Surrogate-model predictions

The vacancy-Na pair (V$_{Ge}$–Na$_{i}$) in diamond-cubic Ge (space group Fd-3m, No. 227) was studied in ML-HSE, where its pairing energy for V$_{Ge}^{2-}$ + Na$_{i}^{+}$ -> (V$_{Ge}$-Na$_{i}$)$^{-}$ (positive if bound) equals 0.97 eV.